double-layer HfNbS4 by ML-r2SCAN+rVV10 (remark: this method failed a lab check) → separation work 0.325 J/m^2
double-layer V2NiSe4 by ML-r2SCAN+rVV10 (remark: this method failed a lab check) → separation work 0.375 J/m^2
double-layer InS3 by ML-r2SCAN+rVV10 (remark: this method failed a lab check) → separation work 0.308 J/m^2
bilayer AcI3 by ML-r2SCAN+rVV10 (remark: this method failed a lab check) → separation work 0.207 J/m^2
double-layer V5As2Se4 by ML-r2SCAN+rVV10 (remark: this method failed a lab check) → separation work 0.377 J/m^2
double-layer Pd5VI2 by ML-r2SCAN+rVV10 (remark: this method failed a lab check) → separation work 0.377 J/m^2
double-layer SnI2 by ML-r2SCAN+rVV10 (remark: this method failed a lab check) → separation work 0.186 J/m^2
double-layer SiAs2 by ML-r2SCAN+rVV10 (remark: this method failed a lab check) → separation work 0.291 J/m^2